Task: estimate the ML-DFT (r2SCAN) result for amorphous Sn–Ge–As–Te (7 at.% Sn, 53 at.% Ge, 12 at.% As and 28 at.% Te) (remark: a learned potential made the glass).
Answer: low-frequency dielectric constant 30.9

Task: estimate the ML-DFT (r2SCAN) result for amorphous ZrTiBiOx (Zr:Ti:Bi = 43:36:21) (remark: a learned potential made the glass).
Answer: low-frequency dielectric constant 26.5

Q: What does ML-DFT (r2SCAN) give for amorphous Ge–C–O (60 at.% Ge, 33 at.% C and 7 at.% O, density 1.826 g/cm³) (remark: a learned potential made the glass)?
A: The low-frequency dielectric constant is 15.8.

Task: estimate the ML-DFT (r2SCAN) result for amorphous La80Al16Zr4 oxide (remark: a learned potential made the glass).
Answer: low-frequency dielectric constant 24.1

Task: estimate the ML-DFT (r2SCAN) result for amorphous In-Ga-Zn-O (cation ratio In:Ga:Zn = 48:40:12) (remark: a learned potential made the glass).
Answer: low-frequency dielectric constant 14.1

Q: What does ML-DFT (r2SCAN) give for amorphous Ge–Se–S (13 at.% Ge, 47 at.% Se and 40 at.% S) (remark: a learned potential made the glass)?
A: The low-frequency dielectric constant is 6.36.

Q: What does ML-DFT (r2SCAN) give for amorphous In–Ge–Se–S (7 at.% In, 23 at.% Ge, 12 at.% Se and 58 at.% S) (remark: a learned potential made the glass)?
A: The low-frequency dielectric constant is 7.6.

Q: What does ML-DFT (r2SCAN) give for amorphous Si–Sb–Te (14 at.% Si, 33 at.% Sb and 53 at.% Te) (remark: a learned potential made the glass)?
A: The low-frequency dielectric constant is 25.8.

Q: What does ML-DFT (r2SCAN) give for amorphous Sn–Sb–Se–S (11 at.% Sn, 41 at.% Sb, 26 at.% Se and 22 at.% S) (remark: a learned potential made the glass)?
A: The low-frequency dielectric constant is 33.0.

Q: What does ML-DFT (r2SCAN) give for amorphous indium lanthanum gallium oxide (La/(In+La+Ga) = 0.26, Ga/(In+La+Ga) = 0.21) (remark: a learned potential made the glass)?
A: The low-frequency dielectric constant is 17.5.

Task: estimate the ML-DFT (r2SCAN) result for amorphous Pb49Te32Bi19 oxide (remark: a learned potential made the glass).
Answer: low-frequency dielectric constant 20.3

Q: What does ML-DFT (r2SCAN) give for amorphous silicon zirconium oxide (Zr/(Si+Zr) = 0.28) (remark: a learned potential made the glass)?
A: The low-frequency dielectric constant is 6.49.